# Output of a DFT surrogate (not calculations)

Calculations on Ga4ZrO8 in C2/m, no. 12 (at T = 300 K) with ML-r2SCAN yield an isotope-pure lattice thermal conductivity (LTC) of 10.5 W m⁻¹ K⁻¹.
Calculations on K4(OCN)Br3 in Pnma, no. 62 with ML-r2SCAN yield an average LTC at 300 K excluding isotope scattering, from r2SCAN Boltzmann transport calculations of 0.61 W m⁻¹ K⁻¹.